Machine-learning estimates, not calculations

estimated r²SCAN+rVV10 predicts that a Pnma Nb2C(011)/Fdd2 Sr3P4(110) stack (remark: this method failed a lab check: work of separation) has a work of separation per unit area of 2.15 J/m2. estimated r²SCAN+rVV10 predicts that a Pa-3 PdAs2(100)/Fd-3m LaNi2(100) stack has a work of separation per unit area of 2.58 J/m2. estimated r²SCAN+rVV10 gives I4/mmm Mn2Au(001) on Pnma SrCaGe(001) (remark: this method failed a lab check: work of separation) a work of separation per unit area of 1.58 J/m2. estimated r²SCAN+rVV10 predicts that a Pmmn Ag3Sn(001)/P63/mmc Pm(0001) stack has a work of separation per unit area of 2.4 J/m2. estimated r²SCAN+rVV10 gives Ca(111) on MgCO3(10−14) (calcite structure) (remark: this method failed a lab check: a work of adhesion's change between two substrates) an interface separation energy of 0.59 J/m2. estimated r²SCAN+rVV10 predicts that a Fd-3m TiW(100) [bcc (100)]/Pm-3m TiRe(110) stack has a work of separation per unit area of 4.81 J/m2. estimated r²SCAN+rVV10 predicts that a Pm-3m BaMoO3(100)/C2/m CuAl(10-1) stack has a work of separation per unit area of 1.99 J/m2. estimated r²SCAN+rVV10 gives a Pm-3m TiTc(110)/P-4m2 AlInAs2(100) [zincblende (110)] stack (remark: this method failed a lab check: work of separation) a work of separation per unit area of 2.56 J/m2.